Formula, Space group, Theory, Bulk resistivity times mean free path along the axis where the product is largest [×10⁻¹⁶ Ω m²]
orthorhombic ordered YMg0.25Zn0.75, "Pmm2, #25", ML-r²SCAN, 35.4
orthorhombic MgCoIrRu, "Pmm2, #25", ML-r²SCAN, 22.0
tetragonal Ti4Rh5Cu, "P4/mbm, #127", ML-r²SCAN, 44.6
monoclinic Sr6Sc7InSn4Ir4, "C2/m, #12", ML-r²SCAN, 93
rhombohedral LiNi6O7, "R-3, #148", ML-r²SCAN+U, 45.7
Ca3Mg7Mn4, C2/m, ML-r²SCAN, 38.2
La2Ge2Al, P4/mbm, ML-r²SCAN, 28.5
hexagonal Sr5MgAl3, "P6_3/mcm, #193", ML-r²SCAN, 39.6
La4Cu3Ag2, P2/m, ML-r²SCAN, 26.6
Ca2SrGaC, P4/mmm, ML-r²SCAN, 40.6
orthorhombic Sr2Sc15Al3In12Pt7, "Pmm2, #25", ML-r²SCAN, 125
rhombohedral CoFe3Cu, "R3m, #160", ML-r²SCAN, 9.7
monoclinic AgAsSe2, "Cm, #8", ML-r²SCAN+rVV10, 750
hexagonal Sb5Pd9Al7, "P-6, #174", ML-r²SCAN, 43.8
tetragonal Sr2Sc4Al3Sn, "P-4m2, #115", ML-r²SCAN, 88
La2RuB10, Pbam, ML-r²SCAN, 60
monoclinic AgIrIn4, "P2/m, #10", ML-r²SCAN, 19.6
hexagonal LuCoIn, "P-62m, #189", ML-r²SCAN, 35.5
monoclinic Y6Pt2TeO3, "C2/m, #12", ML-r²SCAN, 67
trigonal Co5S6, "P-31c, #163", ML-r²SCAN, 82
Ca2Pt4Ga3Sb, P-4m2, ML-r²SCAN, 49.4
tetragonal TiAl12Zn10Ga2W2, "P-42m, #111", ML-r²SCAN, 42.0
Ti6NiAg2O3, P-6m2, ML-r²SCAN, 40.0
monoclinic YLaAu4, "C2/m, #12", ML-r²SCAN, 18.9
Ti3V13, Amm2, ML-r²SCAN, 11.0
tetragonal ordered La4Mg0.5Zn4.5Ir2, "P4_2/mmc, #131", ML-r²SCAN, 35.1
tetragonal Hf2Pd3Mg, "P4mm, #99", ML-r²SCAN, 25.9
tetragonal Zn2Fe18Co4Bi4Ir3, "P4mm, #99", ML-r²SCAN, 45.9
tetragonal ZrMn11SnPd23, "P4/mmm, #123", ML-r²SCAN, 35.4
tetragonal Co2RuSnN, "P4/mmm, #123", ML-r²SCAN, 29.0
orthorhombic CoNi14Sc, "Amm2, #38", ML-r²SCAN, 12.0
rhombohedral Pt2PrCu9, "R-3m, #166", ML-r²SCAN, 17.1